Estimates, from a fitted model

# ML-estimated band gap [eV]; ML-estimated shear modulus [GPa]; ML-estimated linear thermal expansivity [ppm/°C]
La₅Cu₆.₃₃Se₁.₀₅S₅.₉₅O₄: 2.28 40.8 14.3
Ta₃Bi₈Au₄I₉O₂₁: 1.78 26.1 13.2
MnO₀.₉₉F₀.₀₁: 3.93 58 12.4
Gd₀.₀₈La₀.₉₂H₃: 1.99 41.9 14.6
Zn0.77Ga0.1P0.23S0.9: 2.57 31.5 8.7
Ge₀.₂Sn₀.₈P₂S₆: 2.27 12.3 16.3
Bi0.71Sb1.29YO4Br [P4/mmm]: 2.14 37.0 13.7
Ho₀.₀₃V₀.₉₇Cl₃: 2.09 10.8 24.1